amorphous barium tantalum zinc silicon oxide (Ba0.57Ta0.28Zn0.11Si0.04O1.46) | ML-r²SCAN with HSE06's shift (remark: a learned potential made the glass; this method failed a lab check) | refractive index at 633 nm: 1.886
Mg8Zn7GeSi16As32 (I-4) | ML-r²SCANh | estimated band gap with spin-orbit coupling: 0.95 eV
BaO2SiSe4 (I222) | ML-r2SCAN | gap slope with pressure: -77 meV/GPa
Cs2MnBr4Cl2 (C2/m) | ML-r²SCAN+U+rVV10 | hole mass (along c): 1.42 m_e
CdTaSe4 (R-3) | ML-r²SCAN+rVV10 | Poisson ratio: 0.340
indium oxyfluoride (Pmmn) | ML-r²SCAN+rVV10 | hydrostatic bulk modulus: 85 GPa
La3Y3Mn3BeAu2 (P63mc) | ML-r2SCAN | cohesive energy with spin-orbit coupling: 4.02 eV/atom
La2YPd9 (P4/mmm) | ML-r2SCAN | cohesive energy: 4.93 eV/atom